Predictions of a model fitted to DFT for known or invented materials.

With ML-HSE06, we obtain for a substitutional Pt impurity at the Ca site in titanite (TiCaSiO5) [No. 15] (remark: further charges may be stable) a (+/0) charge transition level above the VBM of 2.37 eV.
With ML-r2SCAN with HSE06 band edges, we obtain for a substitutional F impurity at the O site in YSbO4 [No. 14] (remark: further charges may be stable) a (+/0) charge transition level above the VBM of 3.81 eV.
With ML-r2SCAN with HSE06 band edges, we obtain for a substitutional F impurity at the O site in Cd3MgO4 [No. 215] (remark: further charges may be stable) a (+/0) charge transition level above the VBM of 1.78 eV.
Calculations on a substitutional Al impurity at the Zn site in Zn3MgSe4 [No. 121] with ML-HSE06 (remark: further charges may be stable) yield a (+/0) charge transition level above the VBM of 2.69 eV.
With ML-r2SCAN with HSE06 band edges, we obtain for a Ge-on-Be antisite defect in BeGeAsP [No. 9] (remark: further charges may be stable) a (+/0) charge transition level above the VBM of 1.39 eV.
With ML-HSE06, we obtain for a substitutional Cr impurity at the Cu site in CdCuAgSiTe4 [No. 82] (remark: further charges may be stable) a (+/0) charge transition level above the VBM of 0.45 eV.
With ML-r2SCAN with HSE06 band edges, we obtain for a substitutional In impurity at the Li site in half-Heusler AlLiGe (remark: further charges may be stable) a (+/0) charge transition level above the VBM of 0.40 eV.
With ML-r2SCAN with HSE06 band edges, we obtain for a substitutional I impurity at the O site in minrecordite CaZnC2O6 (remark: further charges may be stable) a (+/0) charge transition level above the VBM of 4.06 eV.
Calculations on interstitial Cu in Li2CN2 [I4/mmm] with ML-HSE06 (remark: further charges may be stable) yield a (+/0) charge transition level above the VBM of 2.87 eV.
With ML-r2SCAN with HSE06 band edges, we obtain for a substitutional vanadium impurity at the Zr site in TiZrPb2O6 [No. 160] (remark: further charges may be stable) a (+/0) charge transition level above the VBM of 2.06 eV.
Calculations on a substitutional Zr impurity at the Y site in AlBi2YO6 [No. 146] with ML-r2SCAN with HSE06 band edges (remark: further charges may be stable) yield a (+/0) charge transition level above the VBM of 3.42 eV.
Calculations on interstitial Sb in HgSb2O4 [No. 135] with ML-r2SCAN with HSE06 band edges (remark: further charges may be stable) yield a (+/0) charge transition level above the VBM of 2.10 eV.
With ML-HSE06, we obtain for a substitutional Ge impurity at the P site in RhP2 [No. 14] (remark: further charges may be stable) a (+/0) charge transition level above the VBM of 0.06 eV.
Calculations on a substitutional F impurity at the O site in LiC2O2 [No. 12] with ML-r2SCAN with HSE06 band edges (remark: further charges may be stable) yield a (+/0) charge transition level above the VBM of 1.75 eV.
Calculations on interstitial Cs in Cs9Ba16Ag11As16 [P21] with ML-r2SCAN+rVV10 with HSE06 band edges (remark: further charges may be stable) yield a (+/0) charge transition level above the VBM of 1.02 eV.
Calculations on Li at an interstitial site in MoSe2 [No. 160] with ML-r2SCAN+rVV10 with HSE06 band edges (remark: further charges may be stable) yield a (+/0) charge transition level above the VBM of 1.30 eV.